A fitted model's guesses (not calculations).

When orthorhombic Y₂NiPt₄Si₃ (Fmm2, orthorhombic) is calculated with ML-r2SCAN, the lowest plasmon energy is 17.4 eV.
When Mn2CrTe3 (Ibam) is calculated with ML-r2SCAN, the non-SOC r2SCAN band gap is 0.54 eV.
We ran ML-r2SCAN on YIr2AlB (P1) and found that its hyperbolic window width is 0.000 eV.
When hexagonal RbAmS₂(CS₃) (P6₃/mmc, hexagonal) is calculated with ML-r2SCAN, the elastic constant C11 is 55 GPa.